compound	symmetry	system	functional	ionisation energy [eV]
BaCaMgP2(110) slab	Cmc21	from the bulk band edges	ML-HSE06	3.34
Sr14H25PbCl5(110) slab	P-42m	from the bulk band edges	ML-r2SCAN	4.45